Estimates for ideal, clean interfaces

Within surrogate r2SCAN+rVV10, ZrNi3(0001) (P6_3/mmc) on top of Bi2Se3(0001) (R-3m) (remark: this method failed a lab check: work of separation) is found to have a work of separation W_sep of 1.94 J/m².

HfSi2(021) (Cmcm) on top of Cr3C2(001) (Pnma) was studied in surrogate r2SCAN+rVV10, where its work of separation W_sep equals 3.82 J/m².

Within surrogate r2SCAN+rVV10, Pr2O2Se(0001) (P-3m1) on top of CdS(10-10) (P6_3mc) is found to have a work of separation W_sep of 0.85 J/m².

SrNiF6(11-20) (R-3m) on top of TcP3(100) (Pnma) was studied in surrogate r2SCAN+rVV10, where its work of separation W_sep equals 1.59 J/m².

Within surrogate r2SCAN+rVV10, Ta(110) (Im-3m) on top of ZrS2(0001) (P-3m1) (remark: this method failed a lab check: work of separation) is found to have a work of separation W_sep of 2.28 J/m².

TmAu(100) (Pm-3m) on top of LaRh2(100) (Fd-3m) was studied in surrogate r2SCAN+rVV10, where its work of separation W_sep equals 3.24 J/m².

Within surrogate r2SCAN+rVV10, Zr(0001) (P6_3/mmc) on top of W(111) (Im-3m) is found to have a work of separation W_sep of 4.7 J/m².

Within surrogate r2SCAN+rVV10, LiPb(10-11) (R-3m) on top of Zr3Te(100) (I-4) is found to have a work of separation W_sep of 1.79 J/m².

TlBiTe2(10-14) (R-3m) on top of CaF2(110) (Fm-3m) was studied in surrogate r2SCAN+rVV10, where its work of separation W_sep equals 0.34 J/m².

Within surrogate r2SCAN+rVV10, LaCuOS(101) (P4/nmm) on top of LaLuO3(111) (Pnma) is found to have a work of separation W_sep of 1.41 J/m².

Within surrogate r2SCAN+rVV10, La2TiO5(001) (Pnma) on top of BaMg2As2(0001) (P-3m1) is found to have a work of separation W_sep of 1.4 J/m².

Within surrogate r2SCAN+rVV10, Zn(0001) (P6_3/mmc) on top of Ir3Si4(100) (Pnma) is found to have a work of separation W_sep of 2.09 J/m².

Within surrogate r2SCAN+rVV10, NbSe2(0001) (P6_3/mmc) on top of BaSiF6(11-20) (R-3m) (remark: this method failed a lab check: work of separation) is found to have a work of separation W_sep of 0.22 J/m².

Within surrogate r2SCAN+rVV10, Ni3N(0001) (P6_322) on top of MoB2(10-14) (R-3m) is found to have a work of separation W_sep of 4.2 J/m².

Within surrogate r2SCAN+rVV10, Ir2Si(001) (Pnma) on top of La2TiO5(001) (Pnma) (remark: this method failed a lab check: work of separation) is found to have a work of separation W_sep of 2.06 J/m².

TiRu(110) (Pm-3m) on top of Cu3Sn(001) (Pmmn) was studied in surrogate r2SCAN+rVV10, where its work of separation W_sep equals 3.16 J/m².